Estimates for ideal, clean interfaces

{"compound": "P63/mmc Dy (10-10)/F-43m SiC (110) stack", "method": "ML-estimated r²SCAN+rVV10", "remark": "this method failed a lab check: work of separation", "work of separation [J/m²]": 3.41}